Properties predicted by machine learning for possibly hypothetical materials

KNa2VO4 (I-42m) by ML-r2SCAN+rVV10 → r2SCAN-BTE orientationally averaged lattice thermal conductivity at 300 K in the isotopically pure limit 2.44 W/mK
YAc<sub>3</sub>Be<sub>4</sub>O<sub>10</sub> (#1), temperature: 300 by ML-DFT-r2SCAN → r2SCAN-BTE orientationally averaged lattice thermal conductivity at 300 K in the isotopically pure limit 1.83 W/mK